Estimates, from a fitted model

# ML-estimated bandgap [eV]
Sr₅Cu₄ClF₁₇ is 3.89
Mn₀.₉Zn₀.₁Ga₂Se₄ is 2.53
LiGa₀.₁In₀.₉Te₂ is 1.79
AgYb(PS3)2 is 1.76
Ga₂In₂₂Sb₉As₁₅ is 0.22
Cs₂Al₂Bi₂O₇ is 3.83
BaMgS3 is 2.87
Zn₃Ga₆Sb₂Se₁₇ is 2.17